Calculated results with some random noise added

approximate DFT-HSE06 gives N on O's site next to Ti on Mg's site in MgO (Fm-3m) an E_bind (isolated defects minus complex) for N_O (q = -1) + Ti_Mg (q = 0) ⇌ (N_O-Ti_Mg) (q = -1) of 0.39 eV.